Machine-learning estimates, not calculations

crystal  method  remark  work of separation [J/m²]
Pm-3m LuPd (100)/Cmcm ZrGe₂ (021) junction  ML-predicted r²SCAN+rVV10  -  2.92
Ni(111) on WSi-ended W5Si3(110) (W5Si3 structure)  ML-predicted r²SCAN+rVV10  this method has passed no lab check, and failed one on pairs that react  4.57
P6/mmm BaAg₅ (11-21)/P2₁/m TaSe₃ (001) junction  ML-predicted r²SCAN+rVV10  -  1.15
P4/nmm BiOI (001)/P-4m2 InGaP₂ (100) [zincblende (110)] junction  ML-predicted r²SCAN+rVV10  -  0.27